# Output of a DFT surrogate for possibly hypothetical materials

ML-r2SCAN run on ScCoSn (F-43m) finished: σ_abs/V for a small spherical nanoparticle in water at λ = 700–1350 nm = 5.82 μm²/μm³
ML-r2SCAN run on Zr₂₀PdBi₁₁ (Amm2) finished: σ_abs/V for a small spherical nanoparticle in water at λ = 700–1350 nm = 5.14 μm²/μm³
ML-r2SCAN run on NbV₄Ir₅ (Cm) finished: σ_abs/V for a small spherical nanoparticle in water at λ = 700–1350 nm = 3.09 μm²/μm³
ML-r2SCAN run on Cu₄Bi₃ (P4/mbm) finished: σ_abs/V for a small spherical nanoparticle in water at λ = 700–1350 nm = 3.49 μm²/μm³
ML-r2SCAN run on YMgCuAu (F-43m) finished: σ_abs/V for a small spherical nanoparticle in water at λ = 700–1350 nm = 3.32 μm²/μm³
ML-r2SCAN run on Pd₅Al₆ (C2/m) finished: σ_abs/V for a small spherical nanoparticle in water at λ = 700–1350 nm = 3.88 μm²/μm³
ML-r2SCAN run on Ra2Pt7 (Cmmm) finished: σ_abs/V for a small spherical nanoparticle in water at λ = 700–1350 nm = 4.48 μm²/μm³
ML-r2SCAN run on La₂GaCo₃NiAu (R-3m) finished: σ_abs/V for a small spherical nanoparticle in water at λ = 700–1350 nm = 4.58 μm²/μm³